Surrogate-model predictions

1. SiC (F-43m), Mo migration by the vacancy mechanism, 3C, on C's site, paired with a vacancy of C, charge +3: surrogate r2SCAN hopping barrier for long-range diffusion 6.22 eV